Compound & Space group & Theory & Unscreened plasma energy of free electrons [eV] \\
\hline
LaAg3 & Pmmn & ML-DFT (r2SCAN) & 3.7 \\
rhombohedral Hf$_8$Ca$_2$Si & R3 & ML-DFT (r2SCAN) & 1.7 \\
orthorhombic La$_3$Rh$_3$Si$_7$ & Amm2 & ML-DFT (r2SCAN) & 3.4 \\
orthorhombic Zn$_2$Ga$_5$Co$_3$Rh & Fmm2 & ML-DFT (r2SCAN) & 3.0 \\
cubic AlInSb$_2$Ru$_4$ & Fm$\bar{3}$m & ML-DFT (r2SCAN) & 3.7 \\
Sc3Zr2Ge4 & C2/m & ML-DFT (r2SCAN) & 2.2 \\
tetragonal TiCo$_4$BeGa$_2$ & P4/mmm & ML-DFT (r2SCAN) & 3.2 \\
rhombohedral Ag$_6$Se & R$\bar{3}$m & ML-DFT (r2SCAN) & 4.6 \\